Crystal, Space group, Functional, Mean lattice thermal conductivity with one isotope of each element at 300 K by the Boltzmann equation in r2SCAN [W/(m K)]
K2Ca2Si5O13, "P-1, No. 2", ML-r2SCAN, 1.7